Task: estimate the ML-DFT-r2SCAN result for the Sc-Pd-Pt-Al compound Sc3PdPtAl3 [P-6].
Answer: light transmittance τv of a 10 nm layer 25 %

Q: What does ML-DFT-r2SCAN give for the Sc-Mg-Ir compound Sc6MgIr5 [Immm]?
A: The electronic density of states at the Fermi level N(EF) is 0.31 per eV per atom.

Task: estimate the ML-DFT-r2SCAN result for the Y-Pd-Pt compound YPdPt [C2/m].
Answer: solar absorptance αs (opaque) 45 %

Q: What does ML-r2SCAN+rVV10 give for LaZn3As3 (lanthanum zinc arsenide) [P63/m]?
A: The tensile modulus is 71 GPa.

Q: What does ML-DFT-r2SCAN give for the Lu-Cu-Au-Sn compound Lu2CuAu3Sn4 [P-4m2]?
A: The estimated band gap including spin-orbit coupling is 0.0 eV.

Q: What does ML-DFT-r2SCAN give for ZrCrB2 [Amm2]?
A: The reflectance at 633 nm is 55 %.

Task: estimate the ML-DFT-r2SCAN result for Ba2Pd6BiSb (barium palladium bismuth antimonide) [C2/m].
Answer: imaginary part of the interband dielectric function at 1.25 eV 19

Q: What does ML-r2SCAN+U give for Bi2NiZrO6 (bismuth nickel zirconium oxide) [P21/c]?
A: The minimum lattice thermal conductivity is 1.1 W/m-K.